Machine-learning estimates for materials that may not exist:

According to ML-r2SCAN meta-GGA, the (001) face of ZrNb5Sn6Sb5Te (P4mm) has a surface energy of 0.49 J/m2.

According to ML-r2SCAN meta-GGA, SrCa2Si3O9 (P-1) has a hole mass of 7.8 m_e.

According to ML-r2SCAN meta-GGA, Lu in contact with CdTe (110) has an interface energy of -1.63 J/m².

At the ML-HSE06 hybrid DFT level, Ni2CoIr (I4/mmm) shows an estimated band gap of 0.00 eV.

At the ML-r2SCAN meta-GGA level, PtFe12Zn3 (P4/mmm) shows a formation energy of -0.01 eV/atom.

At the ML-r2SCAN meta-GGA level, amorphous Ta9S71Se20 (remark: a learned potential made the glass) shows a static dielectric constant of 6.69.

At the ML model of a learned potential level, amorphous Sb12Ga8S80 shows a density of 2.87 g/cm³.

According to ML-r2SCAN meta-GGA, Ru in Co at 750 K has a free energy of segregation to grain boundaries of -0.23 eV.

At the ML-r2SCAN meta-GGA level, ScHf2Tm12 (Cm) (remark: 4f levels left out) shows an estimated band gap of 0.00 eV.

At the ML-r²SCAN+rVV10 level, amorphous Sn79W13Zn8 oxide (remark: a learned potential made the glass) shows a Young's modulus of 112 GPa.

At the ML-r²SCAN+rVV10 level, La8SiAs3Se4 (R-3m) shows a plasma frequency of 3.74 eV.

At the ML-r2SCAN meta-GGA level, MgZr2Co3 (P4/mmm) shows a plasma frequency of 3.34 eV.